Approximate values: calculated results with some random noise added.

Density functional theory with approximate HSE06 puts the E_mig for 3D diffusion for interstitial N (N_i) diffusion in cubic MgO (Fm-3m, rock-salt, q=-1) at about 1.43 eV.
The approximate r²SCAN number for the E_bind of the vacancy-impurity complex (attractive if > 0) of Ru migration by the vacancy mechanism in Au (Fm-3m, fcc, on Au's site, paired with a vacancy of Au) is 0.08 eV.
Density functional theory with approximate r2SCAN (VASP, relaxed) puts the E_seg (bulk → site) for substitutional Sn on Si site 3 of plane 3, with 4 Si nearest neighbors, in sample 4 of an amorphous Ni0.50Si0.50 contact to Si at about -0.24 eV.
The value we adopt for the approximate r²SCAN E_bind of the vacancy-impurity complex (attractive if > 0) of vacancy-mediated Ge diffusion on the W sublattice in cubic W (Im-3m, bcc) is 0.63 eV.
Checked the approximate HSE06 association energy (neutral defects, positive = bound) for Si on Ga's site next to Si on Ga's site in InGaZnO4 (P2/m, an ordered alloy) and got 0.39 eV.
Note that the approximate HSE06 + spin-orbit coupling ΔEc (GaSb relative to Hg0.4375Mg0.5625S0.4375Te0.5625) for Hg0.4375Mg0.5625S0.4375Te0.5625/GaSb, pseudomorphic on GaSb(110) (remark: this method failed a lab check: barrier for electrons) is about 0.05 eV.
For the E_seg per defect for the S-doped Σ = 13 (510) boundary in copper with the dopant replacing the host atom at the compressed site and the expanded site vacant, the approximate r²SCAN value is -0.6 eV.
The table lists the approximate HSE06 (1-/2-) CTL below the CBM for a Be-on-Ga substitution paired with a Mn-on-Ga substitution (BeGa–MnGa) in alpha-GaN as 1.14 eV.
At the approximate r²SCAN level, the association energy (Se_Si^{×} + Se_Si^{•} ⇌ (Se_Si–Se_Si)^{•}, positive = bound) for a Se substitutional paired with a Se substitutional (SeSi–SeSi) in diamond cubic Si is 1.83 eV.
Within approximate r²SCAN, the migration energy in the (0 0 1) plane for Pd migration by the interstitial mechanism in InGaAs2 (P-4m2, ordered zinc-blende, charge 0) comes to about 0.32 eV.
Our approximate HSE06 estimate of the association energy (neutral defects, positive = bound) for a Si-on-Zr substitution paired with a Ta-on-Zr substitution (SiZr–TaZr) in baddeleyite (ZrO2) is about 0.0 eV.
The table lists the approximate r²SCAN migration energy in the (1 0 0) plane for interstitial Co (Co_i) diffusion in monoclinic ZrO2 (P2_1/c, monoclinic, q=+3, unpaired electrons: 2) (remark: If the spin changes on the way, to 4 unpaired electrons, the barrier in r2SCAN could be as low as 2.93 eV) as 3.02 eV.
[approximate HSE06] The (1+/2-) CTL below the CBM for Si on Al's site next to a vacancy of Al in rhombohedral LaAlO3 (R-3c) (remark: the host may rearrange around Si_Al–v_Al(+1)) is 4.8 eV.
Within approximate r2SCAN+rVV10 with HSE06 band edges, the ΔEc (RbHgF3 relative to Cs2ZrCl6) for Pm-3m RbHgF3(100) on Fm-3m Cs2ZrCl6(100) comes to -1.69 eV.
For the change in n-type Schottky barrier height of substitutional Ga on Si site 1 of plane 3, with 4 Si nearest neighbors, in sample 1 of an amorphous Ti0.50Si0.50 contact to Si, approximate HSE06 + spin-orbit coupling yields about 0.4 eV.
